# Machine-learning estimates for materials that may not exist (not simulated directly)

formula, symmetry, case, method, remark, result
RbIr₃O₆, "P-31m, no. 162", -, ML-r²SCAN, -, estimated bandgap energy 0.00 eV
GaAl₂As₃, "Cc, no. 9", Sn substituting for Ga, ML-HSE, further charges may be stable, (+/0) defect level above the top of the valence band 1.98 eV
CsScZnIn6Te6Se15, P-31c, -, ML-r²SCAN+rVV10, -, electron band mass 0.42 m0
FeCo₂Pt₃(021) slab, "Cmmm, no. 65", -, ML-r²SCAN, -, surface energy σ 2.16 J/m^2